Approximate values from a learned model for known or invented materials

formula	space group	method	enthalpy of formation [eV per atom]
Na3O30Pd6Rb9Tc4Te2	P2_1/m	ML-r2SCAN	-1.46